Surrogate-model predictions

crystal; symmetry; system; functional; E_b (positive if bound) for (Ca_In–Sn_In) (q = 0) formed from Ca_In (q = -1) + Sn_In (q = +1) [eV]
bixbyite In2O3; Ia-3; Ca on In's site next to Sn on In's site; ML-hybrid DFT (HSE06); 0.47